According to ML-r2SCAN with HSE06 band edges, an IrSn$_2$ contact to GaN(000$\bar{1}$) (remark: this method failed a lab check) has an electron Schottky barrier of 1.72 eV.

According to ML-r2SCAN with HSE06 band edges, a ZrOs$_2$ contact to ZnS(001) (remark: this method failed a lab check) has an electron Schottky barrier of 0.99 eV.

According to ML-r2SCAN with HSE06 band edges, a VB contact to CdZnTe$_2$(110) (remark: this method failed a lab check) has an electron Schottky barrier of 0.37 eV.

At the ML-r2SCAN with HSE06 band edges level, a Ca$_2$N contact to diamond(001) (remark: this method failed a lab check) shows an electron Schottky barrier of 4.24 eV.

At the ML-r2SCAN with HSE06 band edges level, an YPt$_3$ contact to 6H-SiC(000$\bar{1}$) (remark: this method failed a lab check) shows an electron Schottky barrier of 0.96 eV.

According to ML-r2SCAN with HSE06 band edges, a Gd$_3$Si$_5$ contact to GaAs(110) (remark: this method failed a lab check; 4f levels left out) has an electron Schottky barrier of 0.52 eV.

At the ML-r2SCAN with HSE06 band edges level, CoGa3 on Si(111), with segregated In (remark: this method failed a lab check) shows an electron Schottky barrier of 0.60 eV.

According to ML-r2SCAN with HSE06 band edges, a Ta$_3$Sn contact to β-Ga$_2$O$_3$(010) (remark: this method failed a lab check) has an electron Schottky barrier of 0.34 eV.

According to ML-r2SCAN with HSE06 band edges, Mo3Ge on AlGaAs2(110) (remark: this method failed a lab check) has an electron Schottky barrier of 0.79 eV.

At the ML-r2SCAN with HSE06 band edges level, a Cr$_3$Ge contact to β-Ga$_2$O$_3$(010) (remark: this method failed a lab check) shows an electron Schottky barrier of 0.61 eV.

At the ML-r2SCAN with HSE06 band edges level, TiZn3 on Si(001) (remark: this method failed a lab check) shows an electron Schottky barrier of 0.29 eV.

According to ML-r2SCAN with HSE06 band edges, VNi3 on H-terminated diamond(110) (remark: this method failed a lab check) has an electron Schottky barrier of 4.85 eV.

At the ML-r2SCAN with HSE06 band edges level, a MgPd contact to InGaAs$_2$(001) (remark: this method failed a lab check) shows an electron Schottky barrier of -0.12 eV.

According to ML-r2SCAN with HSE06 band edges, Ti3Au on β-Ga2O3(100) (remark: this method failed a lab check) has an electron Schottky barrier of 0.04 eV.

At the ML-r2SCAN with HSE06 band edges level, a VNi$_2$Ga contact to GaN(10$\bar{1}$0) (remark: this method failed a lab check) shows an electron Schottky barrier of 0.89 eV.

According to ML-r2SCAN with HSE06 band edges, a ZrSi$_2$ contact to GaN(0001) (remark: this method failed a lab check) has an electron Schottky barrier of 0.53 eV.

At the ML-r2SCAN with HSE06 band edges level, a Fe$_2$P contact to AlP(001) (remark: this method failed a lab check) shows an electron Schottky barrier of 0.66 eV.

According to ML-r2SCAN with HSE06 band edges, a CrP$_2$ contact to Si(001), with segregated Au (remark: this method failed a lab check) has an electron Schottky barrier of 0.62 eV.

According to ML-r2SCAN with HSE06 band edges, a ScNiGa$_2$ contact to ZnO(0001) (remark: this method failed a lab check) has an electron Schottky barrier of -0.84 eV.

At the ML-r2SCAN with HSE06 band edges level, a NiAs contact to GaN(10$\bar{1}$0) (remark: this method failed a lab check) shows an electron Schottky barrier of 1.11 eV.

According to ML-r2SCAN with HSE06 band edges, a ReY$_2$ contact to ZnTe(110) (remark: this method failed a lab check) has an electron Schottky barrier of 0.64 eV.

According to ML-r2SCAN with HSE06 band edges, a Pd$_3$Pb contact to AlN(0001) (remark: this method failed a lab check) has an electron Schottky barrier of 2.62 eV.

At the ML-r2SCAN with HSE06 band edges level, an IrSi contact to GaN(000$\bar{1}$) (remark: this method failed a lab check) shows an electron Schottky barrier of 0.58 eV.

According to ML-r2SCAN with HSE06 band edges, a ScPd contact to BAs(001) (remark: this method failed a lab check) has an electron Schottky barrier of 1.06 eV.